ML estimates for materials that may not exist

Y<sub>13.2</sub>Hf<sub>10.6</sub>B<sub>7</sub>Si<sub>5.9</sub>O<sub>63.3</sub> glass | ML-r2SCAN (remark: a learned potential made the glass) | static dielectric constant 13.4
Pm-3m NdCd(100) on Fm-3m Rb2O(111) | ML-r²SCAN+rVV10 with HSE06 band edges (remark: this method failed a lab check; 4f levels left out) | n-type Schottky barrier height 1.13 eV
Mo1 S2 Se2 W1 in P-6m2, No. 187, Co incorporated on the W sublattice, in the growth that favours it most | ML-r²SCAN+rVV10 with HSE06 band edges (remark: further charges may be stable) | midgap formation energy 2.47 eV
NaMo3N4 in R3m, neutral N vacancy, N-rich | ML-r2SCAN | ΔE<sub>f</sub> 1.30 eV
Hf8Mg16GePb7O48 in R3 | ML-r2SCAN | effective hole mass 7.0 mₑ
Mg24Pd5Pt6Rh10 in Fmmm | ML-r2SCAN | ΔH<sub>f</sub> -0.62 eV per atom
LaWYS3 in P21/m | ML-r2SCAN | plasma frequency 1.66 eV
intermetallic FeCu<sub>3</sub>In<sub>2</sub> in P6/mmm, No. 191 | ML-r2SCAN | predicted band-gap energy 0.00 eV